Estimates, from a fitted model

Table. ML-estimated band gap [electronvolts].
MoZnGd2O7: 3.05
RuS1.52Se0.38: 1.27
In0.85Ga0.15As0.6Sb0.4: 0.27
NaSr3As2O9: 4.91
Cu2Si7O16: 3.87
TlLaSe2: 1.88
Na5B2Ga3CuO11: 2.93
Ga3Tl3Ge7S20: 2.73